# Estimates from a network trained on simulations for known or invented materials

| formula | space group | functional | surface formation energy [J m⁻²] |
|---|---|---|---|
| cubic Er4CuTl (110) | F-43m, #216 | ML-r²SCAN | 1.20 |